ML estimates for possibly hypothetical materials.

Q: What does ML-r2SCAN+U shifted to the HSE06 gap give for CaSc2SnO6 in R3, no. 146?
A: The n∞ is 1.94.